Q: What does ML-r²SCAN give for uranium palladium platinum oxide (U4Pd3PtO20) [Imm2, orthorhombic]?
A: The hole effective mass mh* is 4.2 m_e.

Task: estimate the ML-r²SCAN result for a dilute Cu solute in Al [P63/mmc].
Answer: solution enthalpy referenced to the pure solute element -0.01 eV

Q: What does ML-r2SCAN, quasi-harmonic to first order give for the Sn-Ir-Rh compound Sn4Ir3Rh3 [P1, triclinic]?
A: The αV/3 at 300 K (r2SCAN) is 8.6 ×10⁻⁶ K⁻¹.

Task: estimate the ML-r2SCANh result for Lu2Sc2PaTa11O36 [P2_1, monoclinic].
Answer: E_form -3.38 eV atom⁻¹

Q: What does ML-r²SCAN give for amorphous Ge90Mg10 oxynitride with 24% N (remark: a learned potential made the glass)?
A: The formation energy is -1.74 eV atom⁻¹.

Task: estimate the ML-r²SCAN result for amorphous SiO2/HfO2 with an oxide layer of 75% Lu and 25% Pr (remark: a learned potential made the glass; this method failed a lab check; the HfO2 is largely crystalline).
Answer: Vt shift -0.337 V

Q: What does ML-PBEsol + SOC give for cadmium telluride (CdTe2) [P-3m1, trigonal]?
A: The electron-phonon resistivity at 300 K is 44.8 μΩ-cm.

Q: What does ML-r2SCAN+rVV10 give for Ba3Ge4Se [I4/mcm] (remark: without LO-TO splitting)?
A: The highest optical phonon frequency at Γ is 247 cm^-1.

Task: estimate the ML model of the study of a defect (r2SCAN, against HSE06's band edges) result for Dy on Cu's site in Ag2CuPO4 [P1] (remark: further charges may be stable).
Answer: defect formation energy at mid-gap under the most favorable growth conditions 3.39 eV

Task: estimate the ML-r2SCAN+rVV10 result for BaMg3In8P10Se2 [Cm, monoclinic].
Answer: modulus of rigidity (G) 26.6 GPa

Task: estimate the ML-r2SCAN+rVV10 result for C18H26Mo4N6O14 [P-1, triclinic].
Answer: predicted energy gap 2.93 eV

Q: What does ML-r2SCAN with HSE06's shift give for amorphous (Ta2O5)0.568(HfO2)0.305(Y2O3)0.127 (remark: a learned potential made the glass; this method failed a lab check)?
A: The predicted Tauc gap energy ET is 4.79 eV.

Q: What does an ML model of the study of adsorption in HSE06 (starting from r2SCAN+rVV10's structures) give for the (10-11) facet of titanium aluminum carbide (TiAl8C7) [R-3m, rhombohedral]?
A: The HSE06-calculated oxygen adsorption energy ΔE_O is -0.29 eV.

Task: estimate the ML-r2SCAN+rVV10 result for amorphous As17S83 (remark: a learned potential made the glass).
Answer: Young's modulus 10.9 GPa

Task: estimate the ML-r²SCAN result for the La-Co-Pd compound La2CoPd [Amm2, orthorhombic].
Answer: modulus of rigidity (G) 16.3 GPa

Task: estimate the ML-r2SCAN+rVV10 result for the LaS3 bilayer (remark: this method failed a lab check).
Answer: interlayer separation energy 0.303 J/m²

Task: estimate the ML model of the study of adsorption in HSE06+D4 (starting from r2SCAN's structures) result for the (11-21) surface of C3Pd5 [P-62m].
Answer: HSE06-D4 adsorption energy of CO -1.76 eV

Task: estimate the ML-HSE06 + SOC result for In0.125Ga0.875As0.375Sb0.625/In0.125Al0.4375Ga0.4375As, strained to InP (001) (remark: this method failed a lab check).
Answer: VBO (In0.125Ga0.875As0.375Sb0.625 relative to In0.125Al0.4375Ga0.4375As) 0.69 eV

Q: What does ML-r²SCAN give for a dilute Ti solute in Pd [P63/mmc]?
A: The solution enthalpy referenced to the pure solute element is -3.16 eV.

Task: estimate the ML-r2SCAN+rVV10 result for the (010) surface of B2AlPS3 [Cm].
Answer: ionisation energy 5.74 eV

Task: estimate the ML-r2SCAN+rVV10 result for CuZr4N10H10Br2 [P-1, triclinic].
Answer: electron band mass 10.0 m_e

Q: What does ML-RPBE give for the (110) surface of Fe3As16Au8 [I4/mmm]?
A: The C adsorption energy (RPBE) is 3.60 eV.

Q: What does ML-r2SCAN+rVV10 give for the Sb2Se3 bilayer (remark: this method failed a lab check)?
A: The interlayer separation energy is 0.302 J/m².

Q: What does ML-r2SCAN+rVV10 give for SiAg4Bi2W2S13 [R3m] (remark: without LO-TO splitting)?
A: The highest optical phonon frequency at Γ is 544 cm^-1.

Q: What does ML-r2SCAN with hybrid band edges give for Sm0.6Ta0.4O1.9 on a Ge substrate (remark: a learned potential made the glass; this method failed a lab check; 4f levels left out)?
A: The conduction-edge offset (Sm0.6Ta0.4O1.9 relative to Ge) is 2.44 eV.

Q: What does ML-HSE give for the (210) facet of rubidium gallium fluoride (RbGaF4) [Pnma, orthorhombic] (from the bulk band edges)?
A: The ionisation energy is 10.47 eV.

Q: What does ML-PBEsol + SOC give for CaZn10Cu14Ge3Pt [Immm]?
A: The electron-phonon resistivity at 300 K is 18.1 μΩ-cm.

Task: estimate the ML-r2SCAN with HSE06's shift result for amorphous (SiO2)0.817(Y2O3)0.183 (remark: a learned potential made the glass; this method failed a lab check).
Answer: predicted Tauc gap energy ET 6.54 eV

Task: estimate the ML-r2SCAN+rVV10 result for Mg2AlN2Br [C2/c, monoclinic].
Answer: predicted energy gap 3.31 eV

Task: estimate the ML-r2SCAN+rVV10 with HSE06 band edges result for Au(001) on Sr2TiO4(001) (K2NiF4 structure).
Answer: electron injection barrier 1.66 eV

Q: What does ML-r²SCAN give for Tl4Sr8Nb11FeO40 [P4, tetragonal]?
A: The E_form is -2.83 eV atom⁻¹.

Task: estimate the ML model of a dielectric-dependent hybrid + SOC result for KNbO3/PbZrO3, strained to YLuO3 (001) (remark: this method failed a lab check).
Answer: VBO (KNbO3 relative to PbZrO3) -0.65 eV